Surrogate-model predictions

TeZn, diffusion of interstitial B, charge state +3 by ML-estimated DFT-r2SCAN → migration barrier 0.89 eV
zinc-blende BN, diffusion of interstitial Ge, charge state +1 by ML-estimated DFT-HSE06 → migration barrier 1.99 eV